The numbers that follow are not calculations or measurements: all are machine-learned estimates of what the specified method would give. Some random noise has been added.

For a system consisting of Na at an interstitial site next to a single Ag interstitial in SiO2 (P3221), the estimated HSE06 neutral complex binding energy is 1.4 eV.
This section concerns one Nb atom in an interstitial position adjacent to one Cl atom in place of a host N atom in GaN (P63mc) (remark: all defects neutral), whose defect-defect binding energy in estimated HSE06 is 0.2 eV.
Within estimated HSE06, the defect binding energy (pair and separate parts all uncharged, positive means bound) for Se substituting for Ge adjacent to Sb on the Ge sublattice in SiGe comes to 0.5 eV.
This section concerns germanium containing an extra Mo atom between lattice sites attached to a cluster of three Al substituted next to a vacancy, whose interstitial binding energy (relative to the existing neutral cluster and a distant neutral interstitial, positive if bound) in estimated HSE06 is about 2.3 eV.
Q: What is the estimated HSE06 pair binding strength (energy by which the neutral pair lies below its separate neutral constituents) for the Cr interstitial in the first coordination shell of the Pd interstitial in Si (Fd-3m)? A: 1.18 eV.
The estimated r2SCAN relaxed separation energy per unit area for Al(111) deposited over 9.8 B atoms per square nanometre on molybdenum disilicide-type MoSi2(001) (remark: not checked against measurements) is about 1.9 J/m².
With estimated r2SCAN, the relaxed separation energy per unit area for the Au(001)/Li2SiO3(100) (lithium metasilicate structure) boundary decorated with 0.83 ML of H (remark: not checked against measurements) is 0.05 J/m2.
The estimated r2SCAN value of the best-site segregation energy (interface minus semiconductor interior) for B substituting for Si at the NiGe/SiGe(110) interface (remark: an idealized interface) is about -0.53 eV.
